Estimates from a network trained on simulations for known or invented materials

[ML-RPBE] Y6Cu11O24 in #2, (10-4)-oriented surface: adsorption energy of H by RPBE = -1.88 eV
[ML-RPBE] Sr4SiC3P2 in #62, (010)-oriented surface: adsorption energy of H by RPBE = -0.06 eV
[an ML model of the study of adsorption in HSE06 (starting from r²SCAN's structures)] Ni5Rh5Pt2 in #12, (001)-oriented surface: adsorption energy of H by HSE06 = -0.66 eV
[an ML model of the study of adsorption in HSE06+D4 (starting from r²SCAN's structures)] CeTiCN in #123, (112)-oriented surface: adsorption energy of O by HSE06+D4 = -1.81 eV
[an ML model of the study of adsorption in HSE06 (starting from r²SCAN's structures)] Ba6Au3Sb in #38, (010)-oriented surface: adsorption energy of H by HSE06 = -0.55 eV
[an ML model of the study of adsorption in HSE06 (starting from r²SCAN+rVV10's structures)] Ga3SbS6 in #5, (101)-oriented surface: adsorption energy of CO by HSE06 = -0.31 eV
[ML-DFT (r2SCAN)] Ga8HgAs4P6 in #38, (211)-oriented surface: adsorption energy of H by r2SCAN = -0.36 eV
[ML-RPBE] HgC6 in P6/mmm, (10-11) surface: adsorption energy of H by RPBE = -0.20 eV